ML-DFT-r2SCAN predicts that CuAgAl₄ (#12) has a hydrostatic bulk modulus of 105 GPa.
ML-DFT-r2SCAN predicts that Eu₃Dy₄Co₇Si₃B₃ (#191) has a hydrostatic bulk modulus of 97 GPa.
ML-r²SCAN+rVV10 predicts that Na3Sb (Fm-3m) has a hydrostatic bulk modulus of 24 GPa.
ML-DFT-r2SCAN predicts that LuNbIn12Pd2 (P4/mmm) has a hydrostatic bulk modulus of 71 GPa.
ML-DFT-r2SCAN gives Nb2MnCo9 (P4/mmm) a hydrostatic bulk modulus of 190 GPa.
ML-DFT-r2SCAN predicts that ScMoNi₄ (#191) has a hydrostatic bulk modulus of 193 GPa.
ML-r²SCAN+rVV10 predicts that K₄O(SO₄) (#36) has a hydrostatic bulk modulus of 26 GPa.
ML-DFT-r2SCAN predicts that YScIn₆N₈ (#14) has a hydrostatic bulk modulus of 141 GPa.
ML-DFT-r2SCAN predicts that V₃N₄ (#71) has a hydrostatic bulk modulus of 288 GPa.
ML-DFT-r2SCAN gives RhPtGe (#11) a hydrostatic bulk modulus of 209 GPa.
ML-r²SCAN+rVV10 gives Cd2Cu3AgPt2S8 (C2/m) a hydrostatic bulk modulus of 85 GPa.
ML-DFT-r2SCAN gives SrRh₂Si₂ (#139) a hydrostatic bulk modulus of 86 GPa.